crystal  functional  remark  static relative permittivity εr
amorphous Na37As34Zn29 oxide  ML-r2SCAN meta-GGA  a learned potential made the glass  9.1